Surrogate-model predictions

Within estimated r²SCAN+rVV10, a film of tetragonal CoPt (001) on rhombohedral KPrS2 (10-14) (remark: this method failed a lab check: work of separation) is found to have a work of separation of 1.51 J/m².